crystal	symmetry	theory	elastic shear modulus [GPa]
La3ScPt4	P4/mmm	ML-r2SCAN	26
Rb2Cu9CdV6O26	Pm	ML-r2SCAN+U	35
CaMgPtZn	R3m	ML-r2SCAN	24
Ta3CrAl8	Fmmm	ML-r2SCAN	96
Sc3Pa12Sb2Te2Se14	P3m1	ML-r2SCAN	38
Sr4Cu	Pm-3m	ML-r2SCAN	9
Zn3BeO4	P-43m	ML-r2SCAN	61
CaIr2As2	P3_221	ML-r2SCAN+rVV10	40
KMo3S3	P63/m	ML-r2SCAN	22
Li2Te (lithium telluride)	P2_1/c	ML-r2SCAN+rVV10	16
Ca3NiGa3	C2/m	ML-r2SCAN	24
C9H13N4NdO9	P-1	ML-r2SCAN+rVV10	11
Cu3Ir2TeS12	P2_1/m	ML-r2SCAN	40
Mg2Ti10Zn3Cu5	P-31m	ML-r2SCAN	48
Ti4C3N	Pm-3m	ML-r2SCAN	213
YTi3O6	Ia-3	ML-r2SCAN+U	68
PoS2	P-3m1	ML-r2SCAN+rVV10	20
BaYAu2Ge2	Pnma	ML-r2SCAN	36
Tl(NH3)2Br	C2/c	ML-r2SCAN	6
CrSbSe2	R-3m	ML-r2SCAN	21
Ti6PdSn	P1	ML-r2SCAN	50
K2BaZn3F12	R-3m	ML-r2SCAN	25
AgCo2F12	P-1	ML-r2SCAN+U+rVV10	15
Mg4Pt2Cd	R-3m	ML-r2SCAN	32
Ba5Sc5Te16Ru50	I4/m	ML-r2SCAN	48
HgBeSbSe	Cm	ML-r2SCAN+rVV10	21
AsSe (arsenic monoselenide)	P-3m1	ML-r2SCAN+D4	23
V3Be3Mg2	R32	ML-r2SCAN	60
ScAl2Rh3Au10	Pmc21	ML-r2SCAN	41
K2CaPbO4	P2/c	ML-r2SCAN+rVV10	47
NaHo2O3	Immm	ML-r2SCAN	80
GaAlP12N22	Pm	ML-r2SCAN+rVV10	127